CoCr3P6V2O24 (P1) by ML-r²SCAN+U -> distance to the next valence band of its spin 0.084 eV
Li5NpN4 (Pbcm) by ML-r²SCAN -> distance to the next valence band of its spin 0.013 eV
Cs2 O12 Pu3 Zn1 (#12) by ML-r²SCAN -> distance to the next valence band of its spin 0.330 eV
Li4MgNp3N8 (R-3m) by ML-r²SCAN -> distance to the next valence band of its spin 0.066 eV
RbSrRuF6 (C2) by ML-r²SCAN -> distance to the next valence band of its spin 0.013 eV
Cr1 O6 Ta1 Tl1 (#102) by ML-r²SCAN+U -> distance to the next valence band of its spin 0.002 eV
Ni1 O5 Sc2 (#135) by ML-r²SCAN+U -> distance to the next valence band of its spin 0.004 eV
Cl5 K1 Li1 Pu1 (#15) by ML-r²SCAN+U+rVV10 -> distance to the next valence band of its spin 0.008 eV
Na2 O3 Os1 (#176) by ML-r²SCAN+rVV10 -> distance to the next valence band of its spin 0.000 eV
LaCrOS2 (Pnma) by ML-r²SCAN -> distance to the next valence band of its spin 0.065 eV
La2Mn6VSb2O25 (P63/m) by ML-r²SCAN+U -> distance to the next valence band of its spin 0.007 eV
Br2 C1 Ca1 Eu1 N2 (#8) by ML-r²SCAN -> distance to the next valence band of its spin 0.001 eV